Rough figures, taken from calculations and perturbed at random.

The approximate hybrid DFT (HSE06) data give the segregation energy from bulk Si₀.₇₅Ge₀.₂₅ for Zn substituting for Ge or Si at the Si₀.₇₅Ge₀.₂₅/Si(001) heterointerface (1.69×10¹⁴ atoms/cm²) (remark: the alloy is an ordered stand-in) as about 0.06 eV.
Modelling the Zn-on-Ga or Zn-on-In substitutional defect at the interface of In₀.₅Ga₀.₅As on (001) InP (1.43×10¹⁴ atoms/cm²) with approximate DFT (r2SCAN), one finds that the segregation energy from bulk In₀.₅Ga₀.₅As is about 0.06 eV.
The approximate hybrid DFT (HSE06) functional places the segregation energy from bulk In₀.₅Al₀.₅P for Mn_Al, Mn_Ga or Mn_In at the In₀.₅Al₀.₅P/In₀.₅Ga₀.₅P(001) interface (1.55×10¹⁴ atoms/cm²) at -0.17 eV.
The interface segregation energy E_seg with respect to bulk Si for interstitial Cl at the Ge/Si(001) interface (1.69×10¹⁴ atoms/cm²) (remark: another sort of site lies lower), according to approximate DFT (r2SCAN), is 0.0 eV.
The entry for selenium occupying the arsenic site at the boundary between the AlAs layer and the underlying GaAs(001) (1.56×10¹⁴ atoms/cm²) records the approximate hybrid DFT (HSE06) segregation energy from bulk GaAs as about -0.06 eV.
For Br_i at the Si/Si₀.₇₅Ge₀.₂₅(001) heterointerface (1.66×10¹⁴ atoms/cm²) (remark: the alloy is an ordered stand-in), approximate hybrid DFT (HSE06) gives the segregation energy from bulk Si₀.₇₅Ge₀.₂₅ as -0.02 eV.
With exchange and correlation described by approximate DFT (r2SCAN), the segregation energy from bulk GaAs for the S-on-As or S-on-P substitutional defect at the interface of In₀.₅Ga₀.₅P on (001) GaAs (1.56×10¹⁴ atoms/cm²) is about -0.24 eV.
Approximate DFT (r2SCAN) puts the interface segregation energy E_seg with respect to bulk Ge for the GaAs/Ge(001) heterojunction with Si replacing an interfacial Ge atom (1.55×10¹⁴ atoms/cm²) at -0.12 eV.
Question: For the Cd-on-Al or Cd-on-Ga substitutional defect at the interface of Al₀.₅Ga₀.₅As on (001) GaAs (0.78×10¹⁴ atoms/cm²), what is the segregation energy from bulk Al₀.₅Ga₀.₅As in approximate DFT (r2SCAN)? Answer: -0.02 eV.
Modelling In₀.₅Al₀.₅As on In₀.₅Ga₀.₅As(001) with Cu incorporated interstitially at the interface (0.72×10¹⁴ atoms/cm²) with approximate DFT (r2SCAN), one finds that the segregation energy from bulk In₀.₅Ga₀.₅As is about 0.00 eV.
Checked the approximate hybrid DFT (HSE06) interface segregation energy E_seg with respect to bulk Ge for In in place of Ge or Si at the interface of Si0.5Ge0.5 on Ge(001) (1.55×10¹⁴ per cm²) (remark: the alloy is an ordered stand-in) and got about 0.05 eV.
Note on selenium occupying the phosphorus site at the boundary between the In₀.₅Al₀.₅P layer and the underlying In₀.₅Ga₀.₅P(001) (0.78×10¹⁴ atoms/cm²): segregation energy from bulk In₀.₅Al₀.₅P with approximate DFT (r2SCAN) is -0.08 eV.
For the O-on-As or O-on-P substitutional defect at the interface of In₀.₅Ga₀.₅As on (001) InP (0.72×10¹⁴ atoms/cm²), approximate DFT (r2SCAN) gives the segregation energy from bulk InP as about -0.02 eV.
